compound, symmetry, case, theory, remark, result
FeTiS6F6, "P-1, #2", -, ML-r2SCAN+rVV10, -, estimated band gap 0.73 eV
La2Se3, "Fddd, #70", Ge interstitial (Ge(i)), "an ML model of the study of a defect (r2SCAN, against HSE06's band edges)", further charges may be stable, "defect's formation energy in mid-gap, under the growth that favours it 0.92 eV"
Na3Si3Te3Se16, Cm, at 300 K, ML-r2SCAN+rVV10, -, isotopically pure lattice thermal conductivity 0.40 W/(m K)
ordered Nb0.5Ta0.5CoSi, "P21/m, #11", (10-1) surface plane, ML-r2SCAN, -, surface energy 2.93 J/m2